ML-r2SCAN+rVV10 gives Ba4 P3 Sb3 Sr2 Zn3 (C2/c, no. 15) a first-moment Debye temperature of 242 K.

ML-r2SCAN predicts that Ca2Pt3Au4 (Fmmm) has a localized surface plasmon resonance quality factor −ε$_1$/ε$_2$ at 633 nm of 0.31.

ML-r2SCAN and r2SCAN+rVV10 gives Cd1 Dy1 Fr1 Te3 (Cmcm, no. 63) a sub-gap reflectivity R of 0.182.

ML-r2SCAN+rVV10 predicts that amorphous Sb$_{57}$As$_{16}$S$_{18}$Te$_9$ (remark: a learned potential made the glass) has an average distance between bonded atoms of 2.735 angstrom.